Estimates for ideal, clean interfaces

formula  functional  remark  result
interface between silver(111) and zinc blende-type silicon carbide (110)  ML-estimated r2SCAN+rVV10  this method failed its lab check  work of separation (WoS) 1.94 J/m²
AuSn(0001) grown on PdHg(110)  ML-estimated r2SCAN+rVV10  -  work of interfacial separation 1.89 J/m²
P-62m TaN(10-10) on Fm-3m K2Te(110)  ML-estimated r2SCAN+rVV10  this method failed a lab check: work of separation  work of interfacial separation 1.27 J/m²
zinc silicon nitride (010) grown on MgPdF₆(011̄2)  ML-estimated r2SCAN+rVV10  -  work of interfacial separation 1.66 J/m²
P4/mbm YB4(001) on Cmcm CaSO4(010)  ML-estimated r2SCAN+rVV10  this method failed a lab check: work of separation  work of interfacial separation 1.25 J/m²
strontium(101̄1) grown on SrMg₂Bi₂(0001)  ML-estimated r2SCAN+rVV10  this method failed a lab check: work of separation  work of interfacial separation 0.91 J/m²
magnesium germanide (110) grown on silver indium sulfide (101)  ML-estimated r2SCAN+rVV10  -  work of interfacial separation 1.29 J/m²
mercury polonide (100) grown on chromium aluminum carbide (101̄0)  ML-estimated r2SCAN+rVV10  -  work of interfacial separation 1.42 J/m²
arsenic(0001) grown on manganese(II) fluoride (100)  ML-estimated r2SCAN+rVV10  this method failed a lab check: work of separation  work of interfacial separation 0.29 J/m²
Fm-3m LaMg3(110) on Pbcn CaNb2O6(010)  ML-estimated r2SCAN+rVV10  this method failed a lab check: work of separation  work of interfacial separation 1.48 J/m²
silicon(110) grown on RbNdSe₂(101̄4)  ML-estimated r2SCAN+rVV10  -  work of interfacial separation 0.72 J/m²
potassium hexafluorosilicate (111) grown on AgLaOS(001)  ML-estimated r2SCAN+rVV10  -  work of interfacial separation 0.39 J/m²
interface between gallium(010) and B-terminated rhenium diboride (0001)  ML-estimated r2SCAN+rVV10  this method has passed no lab check, and failed one on pairs that react  work of separation (WoS) 1.67 J/m²
ditantalum nitride (101̄0) grown on LaRu₂(110)  ML-estimated r2SCAN+rVV10  -  work of interfacial separation 4.17 J/m²
strontium hafnate (010) grown on sodium chloride (100)  ML-estimated r2SCAN+rVV10  -  work of interfacial separation 1.19 J/m²
platinum(111) grown on Cu₂SiS₃(010)  ML-estimated r2SCAN+rVV10  this method failed a lab check: work of separation  work of interfacial separation 2.13 J/m²
TiIr₃(100) grown on HfSiS(001)  ML-estimated r2SCAN+rVV10  -  work of interfacial separation 2.45 J/m²
Pt₂Ge(112̄1) grown on rhodium(100)  ML-estimated r2SCAN+rVV10  -  work of interfacial separation 3.83 J/m²
interface between vanadium(110) and molybdenum monoboride (110)  ML-estimated r2SCAN+rVV10  this method has passed no lab check, and failed one on pairs that react  work of separation (WoS) 5.16 J/m²
PtIn₂(110) grown on calcium zirconate (100)  ML-estimated r2SCAN+rVV10  this method failed a lab check: work of separation  work of interfacial separation 0.94 J/m²
Te₂SO₇(010) grown on RbLaSe₂(101̄4)  ML-estimated r2SCAN+rVV10  -  work of interfacial separation 0.23 J/m²
hafnium diboride (0001) grown on calcium chloride (010)  ML-estimated r2SCAN+rVV10  this method failed a lab check: work of separation  work of interfacial separation 1.1 J/m²
monoclinic molybdenum dioxide (100) grown on YCuO₂(101̄0)  ML-estimated r2SCAN+rVV10  this method failed a lab check: work of separation  work of interfacial separation 1.18 J/m²
Fm-3m KCl(100) on F-43m GaP(100)  ML-estimated r2SCAN+rVV10  -  work of interfacial separation 0.31 J/m²